Surrogate-model predictions

We ran ML-estimated r²SCAN+rVV10 on ZrSiS (001) (P4/nmm) on Bi2SiO5 (100) (Cmc2_1) (remark: this method failed a lab check: work of separation) and found that its work of separation is 0.64 J/m². We ran ML-estimated r²SCAN+rVV10 on I-42d MgGeAs2(110) on Pna21 BiInO3(100) and found that its work of separation is 1.39 J/m². We ran ML-estimated r²SCAN+rVV10 on TiIr3 (110) (Pm-3m) on GeTe (100) (Fm-3m) (remark: this method failed a lab check: work of separation) and found that its work of separation is 3.17 J/m². We ran ML-estimated r²SCAN+rVV10 on Pnma LaYO3(110) on Fd-3m Mg2GeO4(111) and found that its work of separation is 2.58 J/m². We ran ML-estimated r²SCAN+rVV10 on Ca4Bi2O (001) (I4/mmm) on RbBr (110) (Fm-3m) and found that its work of separation is 0.35 J/m². When YP (100) (Fm-3m) on Mo2GaC (0001) (P6_3/mmc) is calculated with ML-estimated r²SCAN+rVV10, the work of separation is 2.99 J/m². We ran ML-estimated r²SCAN+rVV10 on Rh2P (111) (Fm-3m) on Hf (0001) (P6_3/mmc) and found that its work of separation is 4.07 J/m². We ran ML-estimated r²SCAN+rVV10 on Nb5Se4 (110) (I4/m) on Ti3AlN (110) (Pm-3m) and found that its work of separation is 2.6 J/m². We ran ML-estimated r²SCAN+rVV10 on VN (100) (Fm-3m) on PtP2 (100) (Pa-3) (remark: this method failed a lab check: work of separation) and found that its work of separation is 2.03 J/m². We ran ML-estimated r²SCAN+rVV10 on rutile-type MgF2 (110) covered by Ce (111) (remark: this method failed a lab check: a work of adhesion's change between two substrates) and found that its work of separation is 0.88 J/m². We ran ML-estimated r²SCAN+rVV10 on PrMg2 (100) (Fd-3m) on Ir (100) (Fm-3m) and found that its work of separation is 4.4 J/m². When YMg (100) (Pm-3m) on CuS (0001) (P6_3/mmc) is calculated with ML-estimated r²SCAN+rVV10, the work of separation is 4.66 J/m². We ran ML-estimated r²SCAN+rVV10 on Pnma TiSi(001) on Im-3m Cs(110) and found that its work of separation is 0.76 J/m². We ran ML-estimated r²SCAN+rVV10 on ZrGe (010) (Pnma) on BaMoO4 (101) (I4_1/a) (remark: this method failed a lab check: work of separation) and found that its work of separation is 1.08 J/m². When VB2 (10-11) (P6/mmm) on La2O2S (01-11) (P-3m1) is calculated with ML-estimated r²SCAN+rVV10 (remark: this method failed a lab check: work of separation), the work of separation is 1.06 J/m². When Pm-3m Pd3Sn(100) on P4/nmm LaCuOSe(102) is calculated with ML-estimated r²SCAN+rVV10 (remark: this method failed a lab check: work of separation), the work of separation is 1.7 J/m².